Calculated results with some random noise added

α-quartz SiO2 (P3221), B on Si's site next to N on O's site; approximate HSE06 (remark: B_Si–N_O(+3) may not be converged; the host may rearrange around B_Si–N_O(+3)); binding energy (attraction positive) for B_Si(+1) + N_O(+1) + h⁺ → B_Si–N_O(+3) 2.72 eV
monoclinic HfO2 (P21/c), nearest-neighbour configuration of a single Zr atom replacing Hf and one Ta atom in place of a host Hf atom; approximate HSE06; binding energy in the neutral charge state 0.14 eV